# Learned estimates of DFT results for materials that may not exist (not simulated directly)

Within ML-r2SCAN with HSE06 band edges, the Li_Ca defect in K2Ca6Si4O15 (space group No. 13) (at the chemical potential limit most favorable to the defect) (remark: further charges may be stable) is found to have a defect formation enthalpy with the Fermi energy at midgap of -0.58 eV.
Within ML-r2SCAN, PrAuN2 (space group No. 63) is found to have a clamped-ion permittivity ε_∞ computed with the r2SCAN functional of 10.0.
Cs2MgSiS4 (space group No. 134) was studied in ML-HSE06+D3, where its predicted band gap E_g equals 4.14 eV.
BaLaMgFeO6 (space group No. 82) was studied in ML-r2SCAN, where its effective mass of holes equals 2.82 m_e.